Predictions of a model fitted to DFT for possibly hypothetical materials (not simulated directly)

[ML-r²SCAN] LiAg2AsTeS3 [Pmn21]: magnitude of the hydrostatic piezoelectric strain constant = 2.2 pC/N
[ML-r²SCAN] Y3AlGe3 [#63]: T_lum (film thickness 10 nm) = 26 %
[ML-r2SCAN+U] Fe2GaSbO6 [#146]: magnetisation μ_0M = 0.01 T
[ML-r²SCAN] Nb2Al7Cr8C2 [#4]: v_l = 7.2 km s⁻¹
[ML-r2SCAN+rVV10] Bi2BaF8 [C2/m]: estimated bandgap volume deformation potential α_V = -0.5 eV
[ML-r²SCAN] Se5Al2Ge5 [#12]: estimated SOC-corrected band gap = 0.3 eV
[ML-r2SCAN+U] K2NaGaF6 [Fm-3m]: estimated bandgap volume deformation potential α_V = -5.9 eV
[ML-r²SCAN] La2PdPtSi4 [R3]: interband ε_2 averaged over 800–2500 nm = 29